Machine-learning estimates, not calculations

trigonal Mg4Ta2O9(0001) on a trigonal selenium(10-10) substrate by estimated r2SCAN+rVV10 → ideal work of separation 0.6 J m-2
Sr(001) on N-ended TaN(11−21) (ε-TaN structure) by estimated r2SCAN+rVV10 (remark: this method has passed no lab check, and failed one on pairs that react) → ideal work of separation 2.21 J m-2
NiAs-type rhodium monotelluride (10-10) on an anti-ThCr2Si2-type Gd2BiO2(001) substrate by estimated r2SCAN+rVV10 → ideal work of separation 2.29 J m-2
cubic ruthenium aluminide (110) on a trigonal Ni2In3(0001) substrate by estimated r2SCAN+rVV10 → ideal work of separation 2.61 J m-2
gallium(010)/Ta-terminated tungsten carbide-structured tantalum nitride (10−12) by estimated r2SCAN+rVV10 (remark: this method has passed no lab check, and failed one on pairs that react) → ideal work of separation 3.39 J m-2
R-3m KErTe2(10-11) on P-3m1 BaMg2Sb2(0001) by estimated r2SCAN+rVV10 → ideal work of separation 0.39 J m-2
antifluorite diiridium phosphide (100) on a rhombohedral Ca2PI(10-14) substrate by estimated r2SCAN+rVV10 (remark: this method failed a lab check: work of separation) → ideal work of separation 2.16 J m-2
C2/m Sr2Ru3O10(10-1) on Pnma Pd3B(001) by estimated r2SCAN+rVV10 → ideal work of separation 2.33 J m-2
Ruddlesden-Popper Ba2ZrS4(001) on an orthorhombic ScAlN2(010) [wurtzite (10-10)] substrate by estimated r2SCAN+rVV10 → ideal work of separation 1.64 J m-2
hexagonal tungsten carbide (10-10) on an orthorhombic Ba2PdF6(100) substrate by estimated r2SCAN+rVV10 (remark: this method failed a lab check: work of separation) → ideal work of separation 1 J m-2
silica(110) (I-42d) on a tetragonal Zr3GeO8(001) substrate by estimated r2SCAN+rVV10 → ideal work of separation 2.72 J m-2
cubic titanium nitride (100) on a tetragonal NbPd3(112) substrate by estimated r2SCAN+rVV10 → ideal work of separation 2.16 J m-2
hexagonal YGa2(11-20) on a tetragonal Nb4N5(100) substrate by estimated r2SCAN+rVV10 → ideal work of separation 2.48 J m-2
P21/m TaS3(10-1) on Cmcm TaB(001) by estimated r2SCAN+rVV10 → ideal work of separation 1.7 J m-2
rhombohedral NaTlO2(10-14) on a rhombohedral AgScO2(01-12) substrate by estimated r2SCAN+rVV10 → ideal work of separation 1.33 J m-2
P4/mmm Sr2Nb5O9(001) on Pnma CaZrO3(010) by estimated r2SCAN+rVV10 (remark: this method failed a lab check: work of separation) → ideal work of separation 2.72 J m-2
cubic trimolybdenum silicide (100) on a body-centered tetragonal indium(001) substrate by estimated r2SCAN+rVV10 → ideal work of separation 2.66 J m-2
cubic platinum diphosphide (110) on a pyrite-type platinum diarsenide (110) substrate by estimated r2SCAN+rVV10 → ideal work of separation 3.83 J m-2
tungsten(110)/diamond-structured carbon(001) by estimated r2SCAN+rVV10 (remark: this method failed its lab check) → ideal work of separation 4.12 J m-2
P63/mmc Ru(0001) on Pbcn AlTaO4(010) by estimated r2SCAN+rVV10 (remark: this method failed a lab check: work of separation) → ideal work of separation 1.58 J m-2
tetragonal tantalum arsenide (103) on a tetragonal PaAs2(001) substrate by estimated r2SCAN+rVV10 → ideal work of separation 1.1 J m-2
CsCl-type NdCd(111) on a hexagonal palladium silicide (0001) substrate by estimated r2SCAN+rVV10 → ideal work of separation 2.86 J m-2
L12 ThRh3(100) on a cubic Pd3Sn(110) substrate by estimated r2SCAN+rVV10 → ideal work of separation 3.81 J m-2
β-Mo2N(101) on a cubic sodium sulfide (110) substrate by estimated r2SCAN+rVV10 (remark: this method failed a lab check: work of separation) → ideal work of separation 1.51 J m-2
R3m NiS(11-20) on Pm-3m YPt3(111) by estimated r2SCAN+rVV10 → ideal work of separation 2.13 J m-2
tetragonal Cr5B3(101) on a cubic copper niobium selenide (110) substrate by estimated r2SCAN+rVV10 (remark: this method failed a lab check: work of separation) → ideal work of separation 1.94 J m-2
rhombohedral SrSn2As2(0001) on a cubic hafnium oxide (111) substrate by estimated r2SCAN+rVV10 (remark: this method failed a lab check: work of separation) → ideal work of separation 0.31 J m-2
C15 HfMo2(100) on a cubic thorium mononitride (100) substrate by estimated r2SCAN+rVV10 → ideal work of separation 3.56 J m-2
orthorhombic titanium digermanide (111) on a bcc molybdenum(110) substrate by estimated r2SCAN+rVV10 → ideal work of separation 3.55 J m-2
cubic LiZn(110) on a hexagonal gallium(II) sulfide (0001) substrate by estimated r2SCAN+rVV10 (remark: this method failed a lab check: work of separation) → ideal work of separation 0.54 J m-2
Fm-3m ScSe(100) on Fm-3m Au(110) by estimated r2SCAN+rVV10 → ideal work of separation 1.86 J m-2
rhenium(0001)/diamond-structured carbon(001) by estimated r2SCAN+rVV10 (remark: this method failed its lab check) → ideal work of separation 4.53 J m-2